Y2CoRh (space group P4/mmm) by ML-r²SCAN => plasma frequency 3.49 eV
Ta6N7 (space group R-3m) by ML-r²SCAN => plasma frequency 3.40 eV
Mg5Zn5Ag2Pd2 (space group R-3m) by ML-r²SCAN => plasma frequency 5.95 eV
Y2Cd4GaAl3 (space group P-4m2) by ML-r²SCAN => plasma frequency 4.43 eV